- TiPd3Au16 (I4/m): ML-r2SCAN meta-GGA reflectivity at 650 nm 65.3 %